Machine-learning estimates for possibly hypothetical materials (not calculations)

O2ScY3Zn3 (P-62m) by ML-r2SCAN => ρλ figure of merit along the worst transport axis 47 ×10⁻¹⁶ Ω m²
Sb2Te3ThY2 (Cm) by ML-r2SCAN+rVV10 => ρλ figure of merit along the worst transport axis 213 ×10⁻¹⁶ Ω m²
Ag2Cu9La (I41/amd) by ML-r2SCAN => ρλ figure of merit along the worst transport axis 19 ×10⁻¹⁶ Ω m²
CuNi2Y (P4/mmm) by ML-r2SCAN => ρλ figure of merit along the worst transport axis 29 ×10⁻¹⁶ Ω m²
Al3Pd3Zn (R-3m) by ML-r2SCAN => ρλ figure of merit along the worst transport axis 11 ×10⁻¹⁶ Ω m²
Ag2Mn3Pd3 (Pmmm) by ML-r2SCAN => ρλ figure of merit along the worst transport axis 31 ×10⁻¹⁶ Ω m²
Al6HfTi11V3 (I41/a) by ML-r2SCAN => ρλ figure of merit along the worst transport axis 40 ×10⁻¹⁶ Ω m²
AlCrMoNb12Ta (I4/mmm) by ML-r2SCAN => ρλ figure of merit along the worst transport axis 14 ×10⁻¹⁶ Ω m²
Al5Co2 (P63/mmc) by ML-r2SCAN => ρλ figure of merit along the worst transport axis 76 ×10⁻¹⁶ Ω m²
Ba2In4MgSn3 (P-4m2) by ML-r2SCAN => ρλ figure of merit along the worst transport axis 131 ×10⁻¹⁶ Ω m²
Au2Ni3ScSn4Zr5 (R-3) by ML-r2SCAN => ρλ figure of merit along the worst transport axis 96 ×10⁻¹⁶ Ω m²
FPt2Cu (P4/mmm) by ML-r2SCAN => ρλ figure of merit along the worst transport axis 25 ×10⁻¹⁶ Ω m²
AsTi2 (P63/mmc) by ML-r2SCAN => ρλ figure of merit along the worst transport axis 22 ×10⁻¹⁶ Ω m²
C2GeIn7Mo2Y6 (P4/mmm) by ML-r2SCAN => ρλ figure of merit along the worst transport axis 50 ×10⁻¹⁶ Ω m²
Mn2Co3TcPt2 (I4mm) by ML-r2SCAN => ρλ figure of merit along the worst transport axis 27 ×10⁻¹⁶ Ω m²
Fe4Ga4Y (P42/n) by ML-r2SCAN => ρλ figure of merit along the worst transport axis 40 ×10⁻¹⁶ Ω m²
AgAu2Ga (P-4m2) by ML-r2SCAN => ρλ figure of merit along the worst transport axis 12 ×10⁻¹⁶ Ω m²
B8Ca2FeGaNb (R3m) by ML-r2SCAN => ρλ figure of merit along the worst transport axis 80 ×10⁻¹⁶ Ω m²
Al6Zr5 (Cmmm) by ML-r2SCAN => ρλ figure of merit along the worst transport axis 43 ×10⁻¹⁶ Ω m²
Eu4Mo2O (I4/mmm) by ML-r2SCAN => ρλ figure of merit along the worst transport axis 66 ×10⁻¹⁶ Ω m²
Ga3Pt13Rh4Sc4 (P3m1) by ML-r2SCAN => ρλ figure of merit along the worst transport axis 44 ×10⁻¹⁶ Ω m²
CoGa5Hf (P4/mmm) by ML-r2SCAN => ρλ figure of merit along the worst transport axis 24 ×10⁻¹⁶ Ω m²
Fe4NiRu3 (Cm) by ML-r2SCAN => ρλ figure of merit along the worst transport axis 24 ×10⁻¹⁶ Ω m²
Ag5LaSr4 (P4/mmm) by ML-r2SCAN => ρλ figure of merit along the worst transport axis 20 ×10⁻¹⁶ Ω m²